* TlSmMo2O8 in P4/nnc, #126: ML-DFT-r2SCAN electron effective mass 1.66 m₀
* β-AlIn0.25Ga0.75O3/β-(Al0.75In0.25)2O3 heterostructure on β-Al0.5In0.5GaO3(001): an ML model of a dielectric-dependent hybrid with spin–orbit coupling (remark: this method failed a lab check) VBM of the first layer relative to the second layer 0.19 eV
* film of crystalline W3ZrC4 on amorphous ZrO2: ML-DFT-r2SCAN (remark: a learned potential made the glass; this method failed a lab check) effective workfunction Φ_eff 4.00 eV
* Ca2Pd7GaSb3 in I-4m2, #119: ML-DFT-r2SCAN heat of formation -0.71 eV per atom
* ZrSb2TeSe3 in R3m, #160: ML-HSEsol εs 76
* cubic ZrO2(110) on orthorhombic Cu2HgSiS4(010): ML-r²SCAN+rVV10 (remark: this method failed a lab check) ideal work of separation 0.73 J m-2
* ZnGa2SO3 in P1: ML-DFT-HSE06 clamped-ion dielectric permittivity ε(∞) 3.84
* GaFeRuAs2 in I-4m2, #119: ML-DFT-r2SCAN compression modulus 89 GPa